Surrogate-model predictions

[surrogate r2SCAN+rVV10] Im-3m Cs(100) on Pbcn FeAl3Si2(100): interface separation energy = 0.95 J/m2
[surrogate r2SCAN+rVV10] Fm-3m Ni(100)/Fm-3m Rh(111): interface separation energy = 4.64 J/m2
[surrogate r2SCAN+rVV10] P21/m TaSe3(001)/P-3m1 ZrTe2(0001): interface separation energy = 0.28 J/m2
[surrogate r2SCAN+rVV10] Fm-3m ThP(100) on P212121 BeO2H2(001) (remark: this method failed a lab check: work of separation): interface separation energy = 0.64 J/m2
[surrogate r2SCAN+rVV10] Pm-3n W(110)/I4/mcm Mo5Ge3(110): interface separation energy = 5.25 J/m2
[surrogate r2SCAN+rVV10] Pnma SrZrO3(010)/Cmcm SnSe(010): interface separation energy = 0.89 J/m2
[surrogate r2SCAN+rVV10] R-3m NiBr2(0001) on I-42d AgGaTe2(101): interface separation energy = 0.22 J/m2
[surrogate r2SCAN+rVV10] Pmmn RuB2(001)/P-3m1 CaCd2Sb2(01-11) (remark: this method failed a lab check: work of separation): interface separation energy = 2.09 J/m2